Estimated by a model fitted to DFT

formula	functional	remark	result
Fe (111) on an AlNbO4 (001) substrate	surrogate r2SCAN+rVV10	this method failed a lab check: work of separation	work of separation per unit area 1.22 J/m²
Fm-3m Cu(100) on R-3m PtCoO2(0001)	surrogate r2SCAN+rVV10	-	work of separation per unit area 5.23 J/m²
WB (001) on an ErMg (110) substrate	surrogate r2SCAN+rVV10	-	work of separation per unit area 3.43 J/m²
Ti5Si3 (10-10) on a Mo3Si (100) substrate	surrogate r2SCAN+rVV10	-	work of separation per unit area 4.37 J/m²
Re (0001) on Li3PO4 (110) (lithiophosphate structure)	surrogate r2SCAN+rVV10	this method failed a lab check: a work of adhesion's change between two substrates	interface separation energy 0.67 J/m²
Fm-3m Al(110) on P63/mmc Nb2GaC(10-10)	surrogate r2SCAN+rVV10	-	work of separation per unit area 2.12 J/m²
YCuS2 (100) on a ScAuSn (100) substrate	surrogate r2SCAN+rVV10	-	work of separation per unit area 0.95 J/m²
HfN (100) on a Ti2AlN (10-10) substrate	surrogate r2SCAN+rVV10	-	work of separation per unit area 1.39 J/m²
Pm-3m LuMg(110) on Fm-3m TiC(100)	surrogate r2SCAN+rVV10	-	work of separation per unit area 2.92 J/m²
Co2Si (100) on a BiO2 (111) substrate	surrogate r2SCAN+rVV10	this method failed a lab check: work of separation	work of separation per unit area 4.02 J/m²
Cmcm CrB(010) on Immm RbO(001)	surrogate r2SCAN+rVV10	this method failed a lab check: work of separation	work of separation per unit area 0.49 J/m²
Tl(0001) on SiO2(110) (rutile structure)	surrogate r2SCAN+rVV10	this method failed a lab check: a work of adhesion's change between two substrates	interface separation energy 0.63 J/m²